At the ML-r2SCAN+rVV10 with HSE06 band edges level, a film of cubic DyH2(111) on trigonal HfSe2(0001) (remark: this method failed a lab check; 4f levels left out) shows a Schottky barrier height for electrons of 0.18 eV.

According to ML-r2SCAN+rVV10 with HSE06 band edges, a film of hexagonal Ti2AlN(0001) on hexagonal CdS(11-20) (remark: this method failed a lab check) has a Schottky barrier height for electrons of -0.10 eV.

At the ML-r2SCAN+rVV10 with HSE06 band edges level, a film of tetragonal Ti5Te4(100) on orthorhombic ScAlN2(100) [wurtzite (11-20)] (remark: this method failed a lab check) shows a Schottky barrier height for electrons of 1.84 eV.

According to ML-r2SCAN+rVV10 with HSE06 band edges, a film of tetragonal Mo5Si3(100) on tetragonal Sr3Ti2O7(001) (remark: this method failed a lab check) has a Schottky barrier height for electrons of 0.24 eV.

At the ML-r2SCAN+rVV10 with HSE06 band edges level, a film of cubic MgAu(110) on orthorhombic Gd3GaO6(110) (remark: this method failed a lab check; 4f levels left out) shows a Schottky barrier height for electrons of 1.59 eV.

At the ML-r2SCAN+rVV10 with HSE06 band edges level, a film of hexagonal NbN(10-12) on cubic CaSe(100) (remark: this method failed a lab check) shows a Schottky barrier height for electrons of 0.58 eV.

At the ML-r2SCAN+rVV10 with HSE06 band edges level, a film of tetragonal CuAu(110) on cubic InAs(110) (remark: this method failed a lab check) shows a Schottky barrier height for electrons of -0.33 eV.

According to ML-r2SCAN+rVV10 with HSE06 band edges, a film of hexagonal Zr(0001) on orthorhombic Bi2SiO5(110) (remark: this method failed a lab check) has a Schottky barrier height for electrons of 0.70 eV.

At the ML-r2SCAN+rVV10 with HSE06 band edges level, a film of hexagonal ThNi2(0001) on hexagonal K3Sb(0001) (remark: this method failed a lab check) shows a Schottky barrier height for electrons of 0.14 eV.

According to ML-r2SCAN+rVV10 with HSE06 band edges, a film of cubic ZrW2(110) on tetragonal BaWO4(001) (remark: this method failed a lab check) has a Schottky barrier height for electrons of 1.38 eV.

According to ML-r2SCAN+rVV10 with HSE06 band edges, P-6m2 TaN(11-20) on R-3m Cs2O(10-14) (remark: this method failed a lab check) has a Schottky barrier height for electrons of 0.05 eV.

According to ML-r2SCAN+rVV10 with HSE06 band edges, a film of hexagonal PdTe(0001) on monoclinic ZnSiO3(110) (remark: this method failed a lab check) has a Schottky barrier height for electrons of 2.10 eV.

According to ML-r2SCAN+rVV10 with HSE06 band edges, a film of hexagonal MoP(10-10) on rhombohedral InF3(0001) (remark: this method failed a lab check) has a Schottky barrier height for electrons of 1.38 eV.

According to ML-r2SCAN+rVV10 with HSE06 band edges, a film of hexagonal WC(10-10) on cubic CdSe(110) (remark: this method failed a lab check) has a Schottky barrier height for electrons of -0.22 eV.

At the ML-r2SCAN+rVV10 with HSE06 band edges level, a film of hexagonal SrPd5(0001) on hexagonal CdS(0001)B, fit 4 (remark: this method failed a lab check) shows a Schottky barrier height for electrons of 0.35 eV.

According to ML-r2SCAN+rVV10 with HSE06 band edges, a film of hexagonal ThNi2(0001) on orthorhombic Sb2Se3(100) (remark: this method failed a lab check) has a Schottky barrier height for electrons of 0.59 eV.